Rough figures, taken from calculations and perturbed at random.

Based on approximate DFT-HSE06, the metastable (1−/0) charge transition level below the CBM for Na at an interstitial site adjacent to a Zr-on-Si substitution (Na_i–Zr_Si) in alpha-quartz SiO2 (remark: the host may rearrange around Zr_Si–Na_i(-1)) is estimated at 1.68 eV.
We consider Sn migration by the vacancy mechanism in TiO2 (I41/amd, anatase, on Ti's site, paired with a vacancy of Ti, charge -4) (remark: The r2SCAN search in 96 sites also met a path whose top is at only about 2.1 eV), for which the approximate DFT-HSE06 energy of the highest-lying transition state in which the impurity atom moves is about 2.5 eV.
Here the segregation energy ΔE_seg vs. bulk for a-Ti0.33Si0.67/Si (contact sample 2, dopant: Al_Si, plane 2, site 1, NN: 4 Si) is given by approximate r2SCAN (Ansatz, unrelaxed) as -0.14 eV.
For the conduction-band edge of the film above that of the substrate of the tetragonal NdOBr(001)/cubic TiPtGe(110) heterojunction (remark: 4f levels left out), approximate r2SCAN+rVV10 with HSE06 band edges yields 0.11 eV.
Note that the approximate dielectric-dependent hybrid + spin-orbit coupling valence-band edge of the first layer above that of the second layer for the Pb0.5Ca0.5SnO3/CaSn0.25Hf0.75O3 interface on a (001) CaHf0.75Sn0.25O3 substrate is 1.16 eV.
For a substitutional Pt atom adjacent to a substitutional As atom (Pt_Si–As_Si) in diamond cubic Si, approximate DFT-HSE06 gives the (0/1+) charge transition level above the VBM as 0.91 eV.
If approximate r2SCAN+rVV10 is used for C2/m CuAl(10-1) on Cm B4C(010) (remark: this method failed a lab check: work of separation), the resulting work of separation is 3.6 J/m^2.
Density functional theory with approximate DFT-r2SCAN puts the minimum computed energy of the pair at 3.61 Å relative to the pair at its shortest separation (total charge +3) for a Cl-on-C substitution adjacent to C on the Si site (Cl_C–C_Si) in 4H-SiC (remark: C_Si–Cl_C can rearrange into a lower defect) at about 1.70 eV.
As for F on O's site next to N on O's site in HfSiO4 (I41/amd), the pair binding energy (F_O[1+] + N_O[2+] -> (F_O–N_O)[3+], positive means attraction) with approximate DFT-HSE06 comes out at -0.4 eV.
When an O-site vacancy adjacent to a Ti-on-Hf substitution (V_O–Ti_Hf) in HfO2 (Pca2_1) is treated with approximate DFT-HSE06, the (2−/1−) charge transition level below the CBM is 1.10 eV.
